A fitted model's guesses for real and hypothetical materials:

We ran ML-r²SCAN shifted to the HSE06 gap on BaHg3O12Ti4 (Im-3) and found that its direct absorption at 589 nm is 0.0 per μm. We ran ML-r²SCAN+rVV10 shifted to the HSE06 gap on K3O3Sc (P21/c) and found that its direct absorption at 589 nm is 0.0 per μm. We ran ML-r²SCAN shifted to the HSE06 gap on Cs4Cu2GeSn (Amm2) and found that its direct absorption at 589 nm is 32.0 per μm. We ran ML-r²SCAN+rVV10 shifted to the HSE06 gap on Al2Br6DyP (P2/c) and found that its direct absorption at 589 nm is 0.0 per μm. We ran ML-r²SCAN+U shifted to the HSE06 gap on potassium tetrafluoroindate (KInF4) (Pbcm) and found that its direct absorption at 589 nm is 0.0 per μm. When CaCrLu4O14Sr4 (Fddd) is calculated with ML-r²SCAN shifted to the HSE06 gap, the direct absorption at 589 nm is 5.0 per μm. When I4K2RbTl (P2/m) is calculated with ML-r²SCAN+rVV10 shifted to the HSE06 gap, the direct absorption at 589 nm is 0.0 per μm. We ran ML-r²SCAN shifted to the HSE06 gap on Cs3H2NbO6 (P21/m) and found that its direct absorption at 589 nm is 0.0 per μm.